Formula & Space group & System & Theory & Remark & Result \\
\hline
SnHf on amorphous Al2O3 & - & - & ML-r²SCAN & a learned potential made the glass; this method failed a lab check & effective work function 4.01 eV \\
SrMgOsO$_6$ & #149 & F$_{\mathrm{O}}$, at the defect's most favorable μ limit & ML-r2SCAN with HSE06 band edges & further charges may be stable & formation energy with Fermi level in mid gap -0.29 eV \\
Fm-3m ErSb(100) on P41212 TeO2(101) & - & - & ML-r2SCAN+rVV10 & this method failed a lab check & work of separation 1.05 J/m² \\
ZrTi2AlInSiN & P63/mmc & - & ML-GGA-PBEsol & - & phonon-limited resistivity at 300 K 41.9 μΩ cm \\
KBa$_2$PaS$_5$ & #71 & - & ML-r2SCAN+rVV10 & - & predicted band gap 1.69 eV \\
MgBe$_3$Te$_4$ & #6 & - & ML-HSE & - & predicted band gap 2.77 eV \\
Sr$_{12}$Ta$_6$Se$_5$O$_{22}$ & #5 & at T = 300 K & ML-r²SCAN & - & isotopically pure lattice thermal conductivity 2.01 W/(m K) \\
Sc$_3$Te$_2$S & #71 & - & ML-HSE & - & predicted band gap 0.00 eV \\